1. monoclinic niobium dioxide fluoride [#9]: ML-r2SCAN ε(0) 48.9
2. monoclinic Ca2LaTaO6 [#12]: ML-HSE06 ε(0) 33.2
3. orthorhombic AlLaO4 [#62]: ML-r2SCAN+U and HSE06 ε(0) 14.8
4. tetragonal SrCaNiN2 [#139]: ML-r2SCAN and HSE06 ε(0) 15.6
5. orthorhombic Cs3AuPb4 [#59]: ML-r2SCAN ε(0) 14.8
6. monoclinic Mg2U4InRu3S15 [#14]: ML-r2SCAN, with PBEsol+U's ε∞ ε(0) 22.1
7. triclinic LaScV2Se2O6 [#2]: ML-r2SCAN ε(0) 16.9
8. orthorhombic NaTlSe [#62]: ML-r2SCAN and r2SCAN+rVV10 ε(0) 20.5
9. Na3YV2O8 [P-3m1]: ML-r2SCAN ε(0) 13.7
10. triclinic V2Ga4S13 [#2]: ML-r2SCAN+rVV10 and HSE06 ε(0) 8.3
11. Cs3B6H12Se4Cl [P63mc]: ML-r2SCAN ε(0) 5.49
12. Y6Ga3H5C4O16 [P21/c]: ML-r2SCAN ε(0) 11.5